Estimates, from a fitted model

Columns: ML-estimated thermal conductivity [W/(cm K)]; ML-estimated bulk modulus [gigapascals]; ML-estimated Debye temperature [K]; ML-estimated shear modulus [GPa]
In$_6$Ca$_9$Zn$_3$P$_{14}$ is 0.0194, 57, 325, 35
CdSiN2 is 0.143, 185, 556, 90
HfBr4 is 0.0090, 11.7, 118, 6.7
Rb$_{1.996}$Li$_{0.004}$O$_2$ [Cmce, #64] is 0.0110, 29.5, 183, 9
WCa$_2$O$_5$ [C2/m, #12] is 0.0245, 103, 425, 53
SrSe$_3$ is 0.0116, 37.0, 215, 22
La2Te3MoS12 is 0.0092, 30.3, 219, 16
EuMgSrAs$_2$ is 0.0236, 44.5, 264, 33